Estimates, from a fitted model

Columns: ML-estimated volume per atom [Å³]; ML-estimated elastic modulus [GPa]; ML-estimated thermal conductivity [W/(cm K)]
Ce₂CrFeO₆ = 11.92 196 0.0410
Sr₅Ir₂O₉ = 14.19 139 0.0236
MnGePt₂ = 14.91 86 0.149
CsEuGeS4 = 27.7 31.5 0.0117
Rb₂SnPb₃O₉ = 16.82 80 0.0183
CsIn(MoO4)2 = 19.39 37.8 0.0225
Co₂SeS₃F₂ = 15.89 82 0.0292
SrNiSe₂O₆ = 14.46 72 0.0222
RbRuO2 = 16.88 78 0.0384
NiH₆Li₆N₄ = 9.03 61 0.0359
K2PAgS4 = 25.5 24.9 0.0065
Os₃C₁₂Br₂O₁₂ = 18.23 21.7 0.0435
Ni0.15Co1.85ScSbO6 = 10.92 208 0.0461
Tb₂Ge₄Al₆Ni = 19.41 111 0.198
Rb₂Na₂Dy₄Nb₂O₁₃ (C2/c, No. 15) = 14.98 117 0.0132
Cs2ClO2F2 (Pbca) = 22.8 17.7 0.0053